Output of a DFT surrogate for real and hypothetical materials:

With ML-DFT (r2SCAN), we obtain for La<sub>6</sub>Zn<sub>13</sub>InCu<sub>9</sub>Au<sub>9</sub> (P-4m2) an ω<sub>p</sub> of 4.18 eV.
With ML-DFT (r2SCAN), we obtain for OsSb<sub>2</sub>Se (P2<sub>1</sub>/c) an ω<sub>p</sub> of 0.93 eV.
With ML-DFT (r2SCAN), we obtain for CoRh2SnB (P4/mmm) an ω<sub>p</sub> of 1.79 eV.
With ML-DFT (r2SCAN), we obtain for LaMg<sub>2</sub>Ga<sub>6</sub> (P6/mmm) an ω<sub>p</sub> of 5.54 eV.
With ML-DFT (r2SCAN), we obtain for Ba<sub>2</sub>Pt<sub>2</sub>B (Fdd2) an ω<sub>p</sub> of 2.13 eV.
With ML-DFT (r2SCAN), we obtain for Mn<sub>3</sub>Pd<sub>7</sub> (Immm) an ω<sub>p</sub> of 3.58 eV.
With ML-DFT (r2SCAN), we obtain for La<sub>2</sub>Ni<sub>7</sub>Al<sub>12</sub> (P-6) an ω<sub>p</sub> of 3.00 eV.
Calculations on Mg<sub>3</sub>Ti<sub>4</sub>ZnGa<sub>4</sub> (P-3m1) with ML-DFT (r2SCAN) yield an ω<sub>p</sub> of 2.13 eV.
With ML-DFT (r2SCAN), we obtain for YTi<sub>2</sub>N<sub>3</sub> (F-43m) an ω<sub>p</sub> of 3.87 eV.
With ML-r2SCAN, from the Fermi surface, we obtain for Na4Sn2Bi5 (P2/m) a mean intraband plasma frequency of 4.65 eV.
Calculations on Sr2RhPtPb4 (Amm2) with ML-DFT (r2SCAN) yield an ω<sub>p</sub> of 3.81 eV.
Calculations on Ir2CuGa (Fm-3m) with ML-DFT (r2SCAN) yield an ω<sub>p</sub> of 6.91 eV.
Calculations on Co<sub>3</sub>Te<sub>4</sub> (C2/m) with ML-DFT (r2SCAN) yield an ω<sub>p</sub> of 2.10 eV.
With ML-DFT (r2SCAN), we obtain for Zr<sub>4</sub>Zn<sub>37</sub>AgAu<sub>3</sub> (Pm) an ω<sub>p</sub> of 3.45 eV.
With ML-DFT (r2SCAN), we obtain for Y<sub>2</sub>Lu<sub>4</sub>Ir<sub>5</sub>Pt (C2/m) an ω<sub>p</sub> of 3.21 eV.
With ML-DFT (r2SCAN), we obtain for VNi<sub>6</sub>Cu<sub>5</sub> (P2/m) an ω<sub>p</sub> of 3.27 eV.
With ML-DFT (r2SCAN), we obtain for La<sub>4</sub>ZnIn<sub>12</sub> (Im-3m) an ω<sub>p</sub> of 3.67 eV.
Calculations on Ca<sub>2</sub>Mg<sub>5</sub>Al<sub>14</sub>Ag<sub>5</sub> (Imm2) with ML-DFT (r2SCAN) yield an ω<sub>p</sub> of 4.08 eV.
With ML-DFT (r2SCAN), we obtain for Ta<sub>6</sub>W<sub>5</sub>Bi<sub>2</sub> (I4/mmm) an ω<sub>p</sub> of 3.54 eV.
With ML-r2SCAN, from the Fermi surface, we obtain for BaTi<sub>3</sub>O<sub>6</sub> (Im-3) a mean intraband plasma frequency of 1.56 eV.
With ML-DFT (r2SCAN), we obtain for Sc<sub>6</sub>BiSe<sub>5</sub> (C2/m) an ω<sub>p</sub> of 3.57 eV.
Calculations on La<sub>4</sub>PtAg<sub>3</sub> (P1) with ML-DFT (r2SCAN) yield an ω<sub>p</sub> of 2.32 eV.
With ML-DFT (r2SCAN), we obtain for Mg<sub>3</sub>Pt<sub>2</sub> (C2/m) an ω<sub>p</sub> of 5.55 eV.
Calculations on Y<sub>6</sub>In<sub>3</sub>Cu<sub>2</sub>Ge<sub>3</sub>Ir<sub>4</sub> (P6<sub>3</sub>mc) with ML-DFT (r2SCAN) yield an ω<sub>p</sub> of 2.23 eV.